Machine-learning estimates, not calculations

compound	method	remark	work of separation (WoS) [J/m²]
pyrochlore Bi2Ru2O7(100) with a rock-salt HgPo(100) overlayer	ML-r2SCAN+rVV10	-	1.07
rhombohedral B13C2(0001) with a hexagonal Hf3Al3C5(0001) overlayer	ML-r2SCAN+rVV10	-	3.37
tetragonal TaAs(103) with a hexagonal Nb2AlC(0001) overlayer	ML-r2SCAN+rVV10	-	3.8
tetragonal Ba2SnO4(001) with a cubic LaB6(111) overlayer	ML-r2SCAN+rVV10	this method failed a lab check: work of separation	0.76
Pm-3m LaPd3(100) on I-42d MgSiAs2(001)	ML-r2SCAN+rVV10	this method failed a lab check: work of separation	2.7
Pm-3n V3Ge(100) on Pnma PdSi(101)	ML-r2SCAN+rVV10	-	3.44
I4/mmm NbGa3(001) on P42/nmc ZrO2(101)	ML-r2SCAN+rVV10	this method failed a lab check: work of separation	0.97
half-Heusler YPtSb(110) with an antifluorite Ir2P(100) overlayer	ML-r2SCAN+rVV10	this method failed a lab check: work of separation	3.28
α-Al(111) with an orthorhombic FeAl3Si2(110) overlayer	ML-r2SCAN+rVV10	-	2.08
cubic TiC(100) with a C40 TaGe2(10-10) overlayer	ML-r2SCAN+rVV10	-	2.32
cubic InSb(110) with a kagome CoSn(0001) overlayer	ML-r2SCAN+rVV10	this method failed a lab check: work of separation	2.09
tetragonal MnIr(112) with an orthorhombic Ir2Si(001) overlayer	ML-r2SCAN+rVV10	-	5.3
hexagonal V2AlC(0001) with a cubic HfW2(111) overlayer	ML-r2SCAN+rVV10	-	5.69
cubic RuAl(110) with a hexagonal Mo2GaC(10-10) overlayer	ML-r2SCAN+rVV10	-	2.75
cubic AlSb(110) with a cubic Laves phase YNi2(110) overlayer	ML-r2SCAN+rVV10	this method failed a lab check: work of separation	2.57
cubic PbTiO3(100) with a B2 PrMg(111) overlayer	ML-r2SCAN+rVV10	this method failed a lab check: work of separation	2.52